Crystal	Space group	Functional	Hyperbolic bandwidth [eV]
Ag3Cl3F	Cmcm	ML-r2SCAN+rVV10	0.64
Cs3Li2MgO5	I4mm	ML-r2SCAN+U	0.01
La2PdZn	P21/m	ML-r2SCAN	0.00
Mg2AuGa8	P321, #150	ML-r2SCAN	0.00
Bi4Ga2O	P21/m, #11	ML-r2SCAN	0.00
CaLa4Co	P21/m	ML-r2SCAN	0.00
Al2InGa3O	P-42m, #111	ML-r2SCAN	0.03
Zr2GeSb	P21/m, #11	ML-r2SCAN	0.00
La2CoPt	Amm2, #38	ML-r2SCAN	0.00
YAu3In	Pmmn	ML-r2SCAN	0.00
Tl2SiSn2GePt2	Pm, #6	ML-r2SCAN	0.00
ordered Tc2In0.5Al0.5	Amm2, #38	ML-r2SCAN	0.00
Y3Ag3Al8	Immm	ML-r2SCAN	0.00
LaAl3Ni6P8	Pmma, #51	ML-r2SCAN	0.00
Mo2Ni6Rh	C2/m, #12	ML-r2SCAN	0.00
ordered Ti0.25Zr0.75Mo	P4/mmm, #123	ML-r2SCAN	0.00
ZrPt4Al3	R-3m	ML-r2SCAN	0.00
BaSc4Ni2As2Rh2	I-4m2, #119	ML-r2SCAN	0.00
Y2Re3Ni3P3Ir3	R-3m, #166	ML-r2SCAN	0.00
SrCu6Pt2Au2	C2/m, #12	ML-r2SCAN	0.00
Sc2Mn2ZnGa2Ru	P-3m1	ML-r2SCAN	0.00
Y2Rh2Pb	P-6, #174	ML-r2SCAN	0.00
Ti3MoGe	C2/m, #12	ML-r2SCAN	0.00
SrAgIn5	P4/mmm, #123	ML-r2SCAN	0.00
BaMgAgSn2	I-4m2, #119	ML-r2SCAN	0.00
Nb3ZrB8	P6/mmm	ML-r2SCAN	0.00
NiIr7Si8	Pm, #6	ML-r2SCAN	0.17
Au4Sn2In5	R-3m	ML-r2SCAN+rVV10	0.00
Sc2TiCr	P4/mmm, #123	ML-r2SCAN	0.00
Zr4N	Cmmm, #65	ML-r2SCAN	0.00
B3Ti2N6	I4/mmm, #139	ML-r2SCAN	0.41
Sr8TiIn2Ni7Sn	C2/m, #12	ML-r2SCAN	0.00